Surrogate-model predictions

We ran ML-r2SCAN+rVV10 on a La2O3(01-11) (P-3m1)/ZnGeN2(010) (Pna21) stack and found that its work of separation W_sep is 1.4 J/m2.